Rough figures, taken from calculations and perturbed at random.

In the case of a complex of oxygen-site nitrogen and hafnium-site titanium in ferroelectric orthorhombic hafnium oxide, the metastable transition level below conduction band (0/-1) from approximate HSE is 3.6 eV.
What does approximate PBE0 give for the transition level above valence band (-1/-2) of a complex of hafnium-site magnesium and hafnium-site tantalum in monoclinic hafnium oxide (P2_1/c)? 4.9 eV.
For Sn replacing Ga or In at the interface of In0.5Ga0.5P grown on GaAs(001) (0.78×10¹⁴ per cm²), approximate r²SCAN gives the segregation energy (from the interior of In0.5Ga0.5P) as about -0.15 eV.
Within the approximate HSE approximation, the transition level above valence band (+2/0) for Al on Ge's site next to Y on Ge's site in alpha-quartz GeO2 (P3121) (remark: Al_Ge–Y_Ge can rearrange into a lower defect; the host may rearrange around Al_Ge–Y_Ge(+2)) takes the value 0.53 eV.
In approximate r²SCAN, the energy relative to the main interface site (in place of Ga, in the eighth atomic layer of GaAs) associated with Ge replacing Al or Ga at the interface of Al0.5Ga0.5As grown on GaAs(001) (1.56×10¹⁴ per cm²) is about 0.05 eV.
The value we adopt for the approximate r²SCAN+rVV10 with HSE06 band edges valence offset (film less substrate) of Th3P4(110) on top of InP(110) is about 0.73 eV.
For a system consisting of a complex of lanthanum-site germanium and lanthanum-site silicon in hexagonal lanthanum oxide, the approximate HSE binding energy (positive if they attract) (Ge_La(-1) + Si_La(+1) → Ge_La–Si_La(0)) is 0.90 eV.
As for a complex of oxygen-site fluorine and gallium-site silicon in IGZO (P2/m, an ordered alloy), the binding energy (positive if they attract) (F_O(+1) + Si_Ga(+1) → F_O–Si_Ga(+2)) with approximate r²SCAN comes out at about -0.3 eV.
Approximate r²SCAN segregation energy (from the interior of InP) for Fe in place of Ga or In at the interface of In0.5Ga0.5As on InP(001) (1.43×10¹⁴ per cm²): -0.10 eV.
In the case of the HfGe/ZnO(000-1) contact (remark: this method failed its lab check), the hole barrier from approximate r²SCAN with HSE06 band edges is 1.96 eV.
Result for a complex of zirconium-site niobium and zirconium-site scandium in m-zirconia (remark: the host may rearrange around Sc_Zr(+1)), approximate HSE level, binding energy (positive if they attract) (Fermi level at the host's own trapped hole's level): -0.02 eV.
We consider a complex of hafnium-site titanium and the fluorine interstitial in monoclinic hafnium oxide (remark: the host may rearrange around Ti_Hf–F_i(0); Ti_Hf–F_i can rearrange into a lower defect; the host may rearrange around F_i(0); F_i can rearrange into a lower defect), for which the approximate HSE binding energy (positive if they attract) (between neutral defects) is about 0.40 eV.
Approximate HSE | a complex of zinc-site sodium and the lithium interstitial in wurtzite zinc oxide (remark: a level of Na_Zn may be missing) | binding energy (positive if they attract) (between neutral defects) | 3.11 eV
In the approximate r²SCAN+rVV10 with HSE06 band edges description of rhombohedral GeTe(11-20) on top of InF3(10-14), the conduction offset (film less substrate) is about 0.72 eV.
